Surrogate-model predictions

Formula, Functional, Ideal work of separation [J m-2]
film of I4/mcm dicobalt boride (101) on I4/m Zr5Te4(100), ML-estimated r2SCAN+rVV10, 2.36